# Predictions of a model fitted to DFT for known or invented materials

ML-r²SCAN+rVV10 with HSE06 band edges gives single-layer MoSSe (Se side down) in contact with Ga (010) (remark: this method failed a lab check) an n-type barrier height of 0.92 eV. ML-r²SCAN+rVV10 with HSE06 band edges predicts that single-layer PdSe2 in contact with TaC (100) (remark: this method failed a lab check) has an n-type barrier height of 0.77 eV. ML-r²SCAN+rVV10 with HSE06 band edges predicts that single-layer TiS3 in contact with Cd (10-10) (remark: this method failed a lab check) has an n-type barrier height of 0.17 eV. ML-r²SCAN+rVV10 with HSE06 band edges gives single-layer α-In2Se3 (octahedral In down) in contact with Mg (10-10) (remark: this method failed a lab check) an n-type barrier height of -0.40 eV. ML-r²SCAN+rVV10 with HSE06 band edges gives single-layer ZrNCl in contact with Ir (111) (remark: this method failed a lab check) an n-type barrier height of 0.53 eV. ML-r²SCAN+rVV10 with HSE06 band edges gives single-layer α-In2Se3 (octahedral In down) in contact with Pd (110) (remark: this method failed a lab check) an n-type barrier height of -0.22 eV. ML-r²SCAN+rVV10 with HSE06 band edges gives single-layer MoSSe (S side down) in contact with In (101) (remark: this method failed a lab check) an n-type barrier height of 0.18 eV. ML-r²SCAN+rVV10 with HSE06 band edges gives single-layer h-BN in contact with Ta (111) (remark: this method failed a lab check) an n-type barrier height of 1.46 eV.